# Neural-network predictions (not calculations)

ML-r2SCAN meta-GGA gives a neutral Zn vacancy in Zn5Rh2Ca4 in Pbam (Zn-rich) a defect formation energy of 0.96 eV.
ML-r2SCAN+rVV10 predicts that a neutral vacancy on the Ag sublattice (V_Ag) in triclinic Y₂MgCuAg₃Ge₅Te₁₂ in P-1 (silver chemical potential at its upper limit) has a defect formation energy of 0.34 eV.
ML-r2SCAN meta-GGA gives a neutral Ra vacancy in Ra2CaMoO6 in Fm-3m (Ra-rich) a defect formation energy of 9.18 eV.
ML-r2SCAN meta-GGA predicts that a neutral vacancy on the Zr sublattice (V_Zr) in cubic Zr₆PtGe in Pm-3 (zirconium chemical potential at its upper limit) has a defect formation energy of 1.85 eV.
ML-r2SCAN meta-GGA gives a neutral Sc vacancy in Sc2GeS in Cmcm (Sc-rich) a defect formation energy of 2.00 eV.
ML-r2SCAN+rVV10 gives a neutral vacancy on the La sublattice (V_La) in monoclinic Na₃LaNp₂Se₆ in C2/m (lanthanum chemical potential at its upper limit) a defect formation energy of 6.22 eV.
ML-r2SCAN meta-GGA gives a neutral vacancy on the La sublattice (V_La) in orthorhombic LaCo in Cmcm (lanthanum chemical potential at its upper limit) a defect formation energy of 2.26 eV.
ML-r2SCAN meta-GGA predicts that a neutral O vacancy in Ba3LaCr2Mo2O12 in Pm (O-rich) has a defect formation energy of 5.13 eV.
ML-r2SCAN meta-GGA gives a neutral vacancy on the B sublattice (V_B) in tetragonal Sc₂Fe₅SiB₂ in P4/mbm (boron chemical potential at its upper limit) a defect formation energy of 1.91 eV.
ML-r2SCAN meta-GGA predicts that a neutral vacancy on the S sublattice (V_S) in orthorhombic MnGaCu₂Ag₂S₆ in Pmn2₁ (sulfur chemical potential at its upper limit) has a defect formation energy of 1.17 eV.
ML-r2SCAN+rVV10 predicts that a neutral vacancy on the Tl sublattice (V_Tl) in monoclinic Rb₄Ta₃TlCu₆Se₁₇ in P2₁/c (thallium chemical potential at its upper limit) has a defect formation energy of 1.76 eV.
ML-r2SCAN meta-GGA gives a neutral vacancy on the O sublattice (V_O) in tetragonal Cr₂TaO₆ in P4₂/mnm (oxygen chemical potential at its upper limit) a defect formation energy of 2.91 eV.
ML-r2SCAN meta-GGA gives a neutral vacancy on the S sublattice (V_S) in monoclinic Y₆Ge₃SeS₂ in C2/m (sulfur chemical potential at its upper limit) a defect formation energy of 5.19 eV.
ML-r2SCAN+rVV10 gives a neutral vacancy on the Sr sublattice (V_Sr) in trigonal SrBi₃ in P-31m (strontium chemical potential at its upper limit) a defect formation energy of 2.92 eV.
ML-r2SCAN meta-GGA predicts that a neutral vacancy on the La sublattice (V_La) in orthorhombic Ba₂La₃Ga₄Si₉Pd₈ in Imm2 (lanthanum chemical potential at its upper limit) has a defect formation energy of 4.67 eV.
ML-r2SCAN meta-GGA predicts that a neutral vacancy on the N sublattice (V_N) in tetragonal MgNiN in P4/nmm (nitrogen chemical potential at its upper limit) has a defect formation energy of 1.57 eV.
ML-r2SCAN meta-GGA predicts that a neutral vacancy on the Zn sublattice (V_Zn) in tetragonal Ti₃Zn₂Al in P4/mmm (zinc chemical potential at its upper limit) has a defect formation energy of 2.18 eV.
ML-r2SCAN+rVV10 predicts that a neutral vacancy on the Se sublattice (V_Se) in tetragonal Ga₂GeSe in I-42d (selenium chemical potential at its upper limit) has a defect formation energy of 3.58 eV.
ML-r2SCAN meta-GGA predicts that a neutral vacancy on the Ag sublattice (V_Ag) in monoclinic Ca₂AgP in P2₁/m (silver chemical potential at its upper limit) has a defect formation energy of 0.33 eV.
ML-r2SCAN meta-GGA gives a neutral vacancy on the Fe sublattice (V_Fe) in trigonal Fe₃Co₂NiGe₁₂ in P-3m1 (iron chemical potential at its upper limit) a defect formation energy of 0.68 eV.
ML-r2SCAN meta-GGA gives a neutral vacancy on the Ca sublattice (V_Ca) in trigonal CaNb₅B₁₂ in P3m1 (calcium chemical potential at its upper limit) a defect formation energy of 2.13 eV.
ML-r2SCAN meta-GGA predicts that a neutral Ag vacancy in Tl2Ag2US4 in C2/m (Ag-rich) has a defect formation energy of 0.44 eV.
ML-r2SCAN meta-GGA predicts that a neutral vacancy on the Ru sublattice (V_Ru) in orthorhombic ordered Sr₀.₅Ca₁.₅RuO₄ in Iba2 (ruthenium chemical potential at its upper limit) has a defect formation energy of 1.66 eV.
ML-r2SCAN meta-GGA predicts that a neutral vacancy on the N sublattice (V_N) in orthorhombic Ti₄AlN₂ in Cmcm (nitrogen chemical potential at its upper limit) has a defect formation energy of 4.44 eV.
ML-r2SCAN meta-GGA predicts that a neutral vacancy on the N sublattice (V_N) in trigonal Hf₆C₂N₃ in P-31m (nitrogen chemical potential at its upper limit) has a defect formation energy of 3.84 eV.
ML-r2SCAN meta-GGA predicts that a neutral vacancy on the Fe sublattice (V_Fe) in tetragonal Ti₆Fe₁₇Nb₇ in I4mm (iron chemical potential at its upper limit) has a defect formation energy of 1.20 eV.
ML-r2SCAN meta-GGA predicts that a neutral vacancy on the N sublattice (V_N) in cubic Be₃SbN in Pm-3m (nitrogen chemical potential at its upper limit) has a defect formation energy of 3.84 eV.
ML-r2SCAN meta-GGA predicts that a neutral Pd vacancy in Pd7Ga in Fm-3m (Pd-rich) has a defect formation energy of 0.94 eV.
ML-r2SCAN+rVV10 gives a neutral Cd vacancy in HgCd7S8 in F-43m (Cd-rich) a defect formation energy of 4.07 eV.
ML-r2SCAN meta-GGA gives a neutral vacancy on the Sb sublattice (V_Sb) in monoclinic Pd₂InSb in Cm (antimony chemical potential at its upper limit) a defect formation energy of 1.52 eV.
ML-r2SCAN meta-GGA predicts that a neutral vacancy on the Ge sublattice (V_Ge) in tetragonal Ta₃Ge₂ in P4/mbm (germanium chemical potential at its upper limit) has a defect formation energy of 1.28 eV.
ML-r2SCAN meta-GGA gives a neutral vacancy on the C sublattice (V_C) in rhombohedral Hf₆Sn₂C₅ in R-3m (carbon chemical potential at its upper limit) a defect formation energy of 2.12 eV.